Surrogate-model predictions

Q: What does ML-estimated r2SCAN+rVV10 give for Cmcm LaRh(010) on R-3m MoB2(01-12)?
A: The work of separation per unit area is 2.4 J m⁻².

Q: What does ML-estimated r2SCAN+rVV10 give for P-62m Pt2Ge(11-21) on Cmcm ScSi(001)?
A: The work of separation per unit area is 3.7 J m⁻².

Q: What does ML-estimated r2SCAN+rVV10 give for Fm-3m HoS(100) on I4/mmm ZrH2(112)?
A: The work of separation per unit area is 1.4 J m⁻².

Task: estimate the ML-estimated r2SCAN+rVV10 result for I41/amd Zr9S2(001) on Fm-3m Ir(111).
Answer: work of separation per unit area 5.1 J m⁻²

Q: What does ML-estimated r2SCAN+rVV10 give for P63/mmc Hf2S(0001) on P-62m TaN(10-11)?
A: The work of separation per unit area is 4.6 J m⁻².

Q: What does ML-estimated r2SCAN+rVV10 give for Pm-3m BaMoO3(111) on Fm-3m Pt(100)?
A: The work of separation per unit area is 4.4 J m⁻².

Task: estimate the ML-estimated r2SCAN+rVV10 result for Cd(0001) on a Nb-ended aluminium diboride-type NbB2(0001) substrate (remark: this method has passed no lab check, and failed one on pairs that react).
Answer: interface separation energy 3.2 J m⁻²

Task: estimate the ML-estimated r2SCAN+rVV10 result for I4/mcm Fe2B(001) on Pm-3m TiRu(111).
Answer: work of separation per unit area 4.4 J m⁻²

Q: What does ML-estimated r2SCAN+rVV10 give for Pnma NiGe(101) on Pnma TlF3(101) (remark: this method failed a lab check: work of separation)?
A: The work of separation per unit area is 2.7 J m⁻².

Q: What does ML-estimated r2SCAN+rVV10 give for I4/mcm CoSn2(101) on Fm-3m K2Pt(110) (remark: this method failed a lab check: work of separation)?
A: The work of separation per unit area is 1.2 J m⁻².

Q: What does ML-estimated r2SCAN+rVV10 give for P42/nmc Nb4O5(100) on Pm-3n Mo3Si(100)?
A: The work of separation per unit area is 4.4 J m⁻².

Q: What does ML-estimated r2SCAN+rVV10 give for Fm-3m KBr(100) on P42/nmc ZrO2(001)?
A: The work of separation per unit area is 0.3 J m⁻².